Neural-network predictions:

With ML-r²SCAN, we obtain for the interface between GdB₂ and GaN(0001̄) an interfacial energy γ of -0.1 J/m2. With ML-r²SCAN, we obtain for the interface between NbSi₂ and H-terminated diamond(100) an interfacial energy γ of 2.3 J/m2. Calculations on the interface between TiNi₃ and diamond(100) with ML-r²SCAN yield an interfacial energy γ of 3.8 J/m2. With ML-r²SCAN, we obtain for the interface between SnP₃ and Si(110), with segregated Er an interfacial energy γ of 0.0 J/m2. With ML-r²SCAN, we obtain for the interface between Nb₃Pb and c-BN(110) an interfacial energy γ of 3.3 J/m2. With ML-r²SCAN, we obtain for the interface between ScSn₂ and GaAs(100) an interfacial energy γ of 0.0 J/m2. With ML-r²SCAN, we obtain for Y on N-terminated diamond(110) an interfacial energy γ of 2.9 J/m2. With ML-r²SCAN, we obtain for VPt3 on c-BN(001) an interfacial energy γ of 3.7 J/m2. Calculations on the interface between VNi₂Ga and In₂AsP(110) with ML-r²SCAN yield an interfacial energy γ of 0.6 J/m2. With ML-r²SCAN, we obtain for the interface between GdSi and ZnO(101̄0) an interfacial energy γ of -2.2 J/m2. Calculations on the interface between LaS and CdS(0001) with ML-r²SCAN yield an interfacial energy γ of -0.8 J/m2. With ML-r²SCAN, we obtain for Pt2Te3 on CdS(0001) an interfacial energy γ of 0.6 J/m2. With ML-r²SCAN, we obtain for the interface between Zr₅Si₃ and β-Ga₂O₃(100) an interfacial energy γ of -2.2 J/m2. With ML-r²SCAN, we obtain for the interface between TiCu₂Al and AlSb(001) an interfacial energy γ of 1.1 J/m2. With ML-r²SCAN, we obtain for the interface between TiN and 3C-SiC(110) an interfacial energy γ of 2.6 J/m2. With ML-r²SCAN, we obtain for the interface between Hf₃Si₂ and Ge(100) an interfacial energy γ of 0.8 J/m2.